Estimates for ideal, clean interfaces

compound; method; remark; result
Fdd2 Y3Ge5 (011)/P63mc InN (10-10); surrogate r²SCAN+rVV10; this method failed a lab check: work of separation; separation work 1.98 J m⁻²
Pm-3m ThRh3 (100)/P63/mmc Hf2S (0001); surrogate r²SCAN+rVV10; -; separation work 6.28 J m⁻²
I4/mmm WSi2(001) on P-3m1 Ta2C(01-11); surrogate r²SCAN+rVV10; -; separation work 3.76 J m⁻²
R-3c RhF3 (01-12)/Cmc21 Si2N2O (110); surrogate r²SCAN+rVV10; -; separation work 2.31 J m⁻²
Fm-3m TaN(100) on Fm-3m Rb2TeCl6(100); surrogate r²SCAN+rVV10; this method failed a lab check: work of separation; separation work 0.51 J m⁻²
I-4 ZnIn2Te4 (001)/Fm-3m GeTe (110); surrogate r²SCAN+rVV10; -; separation work 0.57 J m⁻²
Pnma TiSi(001) on Fm-3m KCl(100); surrogate r²SCAN+rVV10; this method failed a lab check: work of separation; separation work 0.46 J m⁻²
Cmcm SrSn (010)/Cmcm TiSi2 (001); surrogate r²SCAN+rVV10; -; separation work 1.01 J m⁻²
I41md NbP (103)/Cmc21 MoP2 (111); surrogate r²SCAN+rVV10; -; separation work 1.97 J m⁻²
Fm-3m Co (111)/F-43m BeSe (100); surrogate r²SCAN+rVV10; this method failed a lab check: work of separation; separation work 1.41 J m⁻²
Cmcm YGe3(010) on F-43m AlSb(100); surrogate r²SCAN+rVV10; this method failed a lab check: work of separation; separation work 1.98 J m⁻²
Pm-3m SrMg(110) on I-42d CuGaS2(101); surrogate r²SCAN+rVV10; this method failed a lab check: work of separation; separation work 1.8 J m⁻²
P-62m TaN (11-20)/P4/mmm TiAl (001); surrogate r²SCAN+rVV10; -; separation work 5.58 J m⁻²
P63/mmc Dy (0001)/Pm-3m YMg (111); surrogate r²SCAN+rVV10; -; separation work 2.03 J m⁻²
Pnma Ru2Si (100)/R-3c PrAlO3 (11-20); surrogate r²SCAN+rVV10; this method failed a lab check: work of separation; separation work 1.9 J m⁻²
I41md TaAs (101)/Im-3m Ta (100); surrogate r²SCAN+rVV10; -; separation work 4.41 J m⁻²
Fm-3m Pd (111)/P21/c Ca3WO6 (10-1); surrogate r²SCAN+rVV10; this method failed a lab check: work of separation; separation work 1.4 J m⁻²
Pm-3m VTc(110) on Cmcm NiB(111); surrogate r²SCAN+rVV10; -; separation work 4.96 J m⁻²
Pm-3m BaSnO3 (100)/Fm-3m CaS (100); surrogate r²SCAN+rVV10; -; separation work 1.89 J m⁻²
I-42d CuBSe2 (103)/P4/mbm RbAlF4 (100); surrogate r²SCAN+rVV10; -; separation work 0.42 J m⁻²
I4/m Ti4O5 (001)/I4/mmm Sr4P2O (001); surrogate r²SCAN+rVV10; this method failed a lab check: work of separation; separation work 1.44 J m⁻²
Pm-3m ThRh3(110) on P-6m2 WN(0001); surrogate r²SCAN+rVV10; -; separation work 5.65 J m⁻²
Cmcm TiSi2 (021)/I41md TaAs (001); surrogate r²SCAN+rVV10; -; separation work 4.13 J m⁻²
Pnma MoGe2 (100)/P63mc CdSe (10-10); surrogate r²SCAN+rVV10; this method failed a lab check: work of separation; separation work 1.27 J m⁻²
I4/mmm Pr2O2Te (101)/Fm-3m CoO (100); surrogate r²SCAN+rVV10; -; separation work 0.87 J m⁻²
Cmcm Pd3S (111)/R-3m PtCoO2 (01-12); surrogate r²SCAN+rVV10; -; separation work 2 J m⁻²
P4/mcc TaTe4 (100)/R-3m SrNiF6 (10-10); surrogate r²SCAN+rVV10; this method failed a lab check: work of separation; separation work 0.58 J m⁻²
Ce(001) on Hf-ended SrHfO3(101) (orthorhombic perovskite structure); surrogate r²SCAN+rVV10; this method failed a lab check: a work of adhesion's change between two substrates; ideal work of separation (W_sep) 1.79 J m⁻²
I4/mcm TiSb2 (101)/P4/nmm BiOI (001); surrogate r²SCAN+rVV10; this method failed a lab check: work of separation; separation work 0.31 J m⁻²
P21212 Pd7Se4(010) on Pm-3m NbIr3(100); surrogate r²SCAN+rVV10; -; separation work 4 J m⁻²
Fm-3m Co2MnGa (100)/P4/nmm LaCuOSe (102); surrogate r²SCAN+rVV10; this method failed a lab check: work of separation; separation work 1.94 J m⁻²
P-4m2 Si3Ge (110) [diamond structure (100)]/P63mc ZnO (11-20); surrogate r²SCAN+rVV10; -; separation work 1.94 J m⁻²